Estimates for ideal, clean interfaces

cubic SrHg (100)/cubic Cu (111) by surrogate r2SCAN+rVV10 => ideal work of separation 2.1 J/m2
hexagonal FeSn (0001)/orthorhombic SnS (100) by surrogate r2SCAN+rVV10 (remark: this method failed a lab check: work of separation) => ideal work of separation 0.9 J/m2
Fm-3m CoSi2(111) on Pnma Co2Si(001) by surrogate r2SCAN+rVV10 => ideal work of separation 3.5 J/m2
cubic Fe (100)/tetragonal SnO (001) by surrogate r2SCAN+rVV10 (remark: this method failed a lab check: work of separation) => ideal work of separation 1.4 J/m2
Au(111) on ReB2(11−20) (rhenium diboride structure) by surrogate r2SCAN+rVV10 (remark: this method has passed no lab check, and failed one on pairs that react) => ideal work of separation 3.1 J/m2
cubic LuPd (110)/monoclinic Al2O3 (100) by surrogate r2SCAN+rVV10 (remark: this method failed a lab check: work of separation) => ideal work of separation 0.9 J/m2
orthorhombic TaB (111)/cubic AuZn (100) by surrogate r2SCAN+rVV10 => ideal work of separation 3.2 J/m2
Pm-3m PaIr3(111) on Fd-3m YNi2(111) by surrogate r2SCAN+rVV10 => ideal work of separation 3.8 J/m2
hexagonal MoC (10-11)/orthorhombic HfSi2 (010) by surrogate r2SCAN+rVV10 => ideal work of separation 4.7 J/m2
P-3m1 TiTe2(0001) on Fm-3m Co2MnSn(111) by surrogate r2SCAN+rVV10 => ideal work of separation 1.7 J/m2
cubic YPt3 (111)/tetragonal V5Si3 (101) by surrogate r2SCAN+rVV10 => ideal work of separation 3.9 J/m2
hexagonal BaAg5 (10-10)/cubic RuAl (100) by surrogate r2SCAN+rVV10 => ideal work of separation 2.9 J/m2
Rh (111) on a B-terminated MoB2 (0001) substrate by surrogate r2SCAN+rVV10 (remark: this method has passed no lab check, and failed one on pairs that react) => ideal work of separation 4.8 J/m2
P-3m1 Sb2Te(0001) on Pm-3m Na3OCl(100) by surrogate r2SCAN+rVV10 (remark: this method failed a lab check: work of separation) => ideal work of separation 0.4 J/m2
hexagonal Tc (0001)/cubic DyH2 (111) by surrogate r2SCAN+rVV10 => ideal work of separation 2.8 J/m2
cubic LuIr2 (100)/tetragonal Cu2HgGeS4 (001) by surrogate r2SCAN+rVV10 (remark: this method failed a lab check: work of separation) => ideal work of separation 2.7 J/m2
tetragonal VNi3 (001)/tetragonal NbP (001) by surrogate r2SCAN+rVV10 => ideal work of separation 5.2 J/m2
Na (110) on a HfSiO4 (101) substrate by surrogate r2SCAN+rVV10 (remark: this method failed a lab check: a work of adhesion's change between two substrates) => ideal work of separation 1.1 J/m2
cubic NdS (100)/orthorhombic ZrGe (001) by surrogate r2SCAN+rVV10 => ideal work of separation 1.4 J/m2
R-3m LiRhO2(0001) on P2/c Lu2WO6(001) by surrogate r2SCAN+rVV10 => ideal work of separation 1.7 J/m2
Tl (0001) on a LaScO3 (001) substrate by surrogate r2SCAN+rVV10 (remark: this method failed a lab check: a work of adhesion's change between two substrates) => ideal work of separation 0.6 J/m2
Pm-3m NiAl(110) on Fm-3m Co2FeAl(111) by surrogate r2SCAN+rVV10 => ideal work of separation 3.4 J/m2
cubic CuAu3 (111)/hexagonal Ta2GaC (0001) by surrogate r2SCAN+rVV10 => ideal work of separation 4 J/m2
P42/n Zr3Si(100) on Fd-3m ZnAl2O4(100) by surrogate r2SCAN+rVV10 (remark: this method failed a lab check: work of separation) => ideal work of separation 3.5 J/m2
orthorhombic Ge2ON2 (110)/orthorhombic Ba3GeO (010) by surrogate r2SCAN+rVV10 => ideal work of separation 2.6 J/m2
CuAu (101) on a TiC (001) substrate by surrogate r2SCAN+rVV10 (remark: this method has passed no lab check, and failed one on pairs that react) => ideal work of separation 2 J/m2
Pnma SrNbO3(010) on R-3m LiCoO2(10-14) by surrogate r2SCAN+rVV10 (remark: this method failed a lab check: work of separation) => ideal work of separation 2.6 J/m2
P-6m2 NbN(10-12) on F-43m GaAs(100) by surrogate r2SCAN+rVV10 (remark: this method failed a lab check: work of separation) => ideal work of separation 3 J/m2
hexagonal ThIr5 (11-21)/cubic C (111) by surrogate r2SCAN+rVV10 (remark: this method failed a lab check: work of separation) => ideal work of separation 4.8 J/m2
P6/mmm TaB2(10-11) on Fm-3m KCl(110) by surrogate r2SCAN+rVV10 (remark: this method failed a lab check: work of separation) => ideal work of separation 0.5 J/m2
orthorhombic SrSn (111)/cubic VTc (100) by surrogate r2SCAN+rVV10 => ideal work of separation 2.6 J/m2
tetragonal Co2B (110)/hexagonal Pd2Si (10-10) by surrogate r2SCAN+rVV10 => ideal work of separation 4.2 J/m2